Estimated by a model fitted to DFT

ML-predicted HSE06 gives a complex of a Nb_Ti substitution and Se replacing an O atom in anatase (TiO2) a binding energy (positive if they attract) (Nb_Ti(+1) + Se_O(+6) → Nb_Ti–Se_O(+7)) of -0.56 eV.
ML-estimated HSE06 gives the Ge_O-Zr_Ge complex in hexagonal GeO2 a E_B (neutral) of 0.19 eV.